| compound | functional | remark | DC dielectric constant |
|---|---|---|---|
| Al-Ba-O-N glass (cation ratio Al:Ba = 97:3, N/(N+O) = 0.43) | ML-r²SCAN | a learned potential made the glass | 9.5 |
| amorphous Sr79Hf12Co9 oxide | ML-r²SCAN | a learned potential made the glass | 14.2 |
| melt-quenched amorphous As54Te21S25 | ML-r²SCAN | a learned potential made the glass | 15.2 |
| melt-quenched amorphous 58SiO2·31MgO·11SrO | ML-r²SCAN | a learned potential made the glass | 6.82 |
| melt-quenched amorphous 88.9BaO·11.1Lu2O3 | ML-r²SCAN | a learned potential made the glass | 16.7 |
| melt-quenched amorphous Ge31Se33S36 | ML-r²SCAN | a learned potential made the glass | 6.70 |
| melt-quenched amorphous 68.7ZnO·28.7SnO2·2.6Al2O3 | ML-r²SCAN | a learned potential made the glass | 13.8 |
| amorphous Ga55Ti45 oxide | ML-r²SCAN | a learned potential made the glass | 17.6 |
| amorphous Si78B22 oxynitride with 14% N | ML-r²SCAN | a learned potential made the glass | 4.09 |
| melt-quenched amorphous Hf0.76Sr0.13Al0.11O1.146N0.446 | ML-r²SCAN | a learned potential made the glass | 19.1 |
| amorphous Ge33Se33S34 | ML-r²SCAN | a learned potential made the glass | 7.09 |
| melt-quenched amorphous Ge7As15S78 | ML-r²SCAN | a learned potential made the glass | 6.06 |
| melt-quenched amorphous Zr0.96Hf0.04O1.455N0.364 | ML-r²SCAN | a learned potential made the glass | 26.7 |
| melt-quenched amorphous 54.3SiO2·30.1GeO2·12.7Na2O·2.9B2O3 | ML-r²SCAN | a learned potential made the glass | 5.52 |
| melt-quenched amorphous 47ZnO·34MgO·19HfO2 | ML-r²SCAN | a learned potential made the glass | 13.6 |
| melt-quenched amorphous Si14B19C39N28 (at.%, ρ = 2.586 g/cm³) | ML-r²SCAN | a learned potential made the glass | 9.8 |